Surrogate-model predictions

## ZrSi2(001) covered by Cu3Au(111)
estimated r2SCAN+rVV10 results
remark: this method has passed no lab check, and failed one on pairs that react
work of separation W_sep: 2.66 J/m²

## YAlO3(001) covered by Ce(111)
estimated r2SCAN+rVV10 results
remark: this method failed a lab check: a work of adhesion's change between two substrates
work of separation W_sep: 1.88 J/m²

## orthorhombic TiSi(110)/tetragonal Ba3SiO5(112) interface
estimated r2SCAN+rVV10 results
remark: this method failed a lab check: work of separation
work of separation W_sep: 1.16 J/m²

## cubic BaSnO3(110)/orthorhombic Sc2S3(001) interface
estimated r2SCAN+rVV10 results
work of separation W_sep: 1.79 J/m²

## trigonal La2O2Se(01-11)/cubic SrTiO3(110) interface
estimated r2SCAN+rVV10 results
work of separation W_sep: 1.21 J/m²

## ZrO2-terminated BaZrO3(001) covered by Au(111)
estimated r2SCAN+rVV10 results
remark: this method failed a lab check: a work of adhesion's change between two substrates
work of separation W_sep: 0.89 J/m²

## I41/amd Sn(110) on P63/mmc Li3P(0001)
estimated r2SCAN+rVV10 results
remark: this method failed a lab check: work of separation
work of separation W_sep: 0.73 J/m²

## Ni(001) on SrO(110) (rock salt structure)
estimated r2SCAN+rVV10 results
remark: this method failed a lab check: a work of adhesion's change between two substrates
work of separation W_sep: 1.75 J/m²

## β-SiB3(110)/orthorhombic Ba3P4(010) interface
estimated r2SCAN+rVV10 results
work of separation W_sep: 1.7 J/m²

## Fm-3m Pt(110) on P21/c LaTaO4(001)
estimated r2SCAN+rVV10 results
remark: this method failed a lab check: work of separation
work of separation W_sep: 1.4 J/m²

## A15 Nb3Te(110)/hexagonal Ti2AlC(0001) interface
estimated r2SCAN+rVV10 results
work of separation W_sep: 3.91 J/m²

## face-centered cubic Al(111)/rhombohedral Ni3Se2(10-11) interface
estimated r2SCAN+rVV10 results
work of separation W_sep: 1.48 J/m²

## full-Heusler Co2MnAl(100)/stannite-type Cu2CdSnTe4(001) interface
estimated r2SCAN+rVV10 results
remark: this method failed a lab check: work of separation
work of separation W_sep: 1.98 J/m²

## Be(0001) on NaF(110) (rock salt structure)
estimated r2SCAN+rVV10 results
remark: this method failed a lab check: a work of adhesion's change between two substrates
work of separation W_sep: 0.54 J/m²

## cubic ZnSe(110)/cubic Mg2Ge(110) interface
estimated r2SCAN+rVV10 results
work of separation W_sep: 0.69 J/m²

## Pm-3n Mo3Si(111) on Fm-3m ZrO2(111)
estimated r2SCAN+rVV10 results
remark: this method failed a lab check: work of separation
work of separation W_sep: 2.04 J/m²

## hcp Er(0001)/Mn5Si3-type Ti5Si3(0001) interface
estimated r2SCAN+rVV10 results
work of separation W_sep: 2.98 J/m²

## hexagonal YB2(11-20)/cubic AlP(110) interface
estimated r2SCAN+rVV10 results
remark: this method failed a lab check: work of separation
work of separation W_sep: 2.3 J/m²

## I-42d AgGaTe2(110) on Pnnm FeSe2(010)
estimated r2SCAN+rVV10 results
work of separation W_sep: 0.4 J/m²

## cubic YIr2(100)/rhombohedral LiRhO2(0001) interface
estimated r2SCAN+rVV10 results
remark: this method failed a lab check: work of separation
work of separation W_sep: 2.11 J/m²

## rhombohedral LaSb5O12(10-14)/polar orthorhombic ZrO2(110) interface
estimated r2SCAN+rVV10 results
work of separation W_sep: 1.38 J/m²

## Cu3Au-type VIr3(100)/orthorhombic YCuS2(100) interface
estimated r2SCAN+rVV10 results
remark: this method failed a lab check: work of separation
work of separation W_sep: 2.42 J/m²

## P-4m2 CdZnTe2(100) [zincblende (110)] on Fm-3m KF(100)
estimated r2SCAN+rVV10 results
work of separation W_sep: 0.24 J/m²

## α-CaF2(111)/B1 CdO(100) interface
estimated r2SCAN+rVV10 results
work of separation W_sep: 0.65 J/m²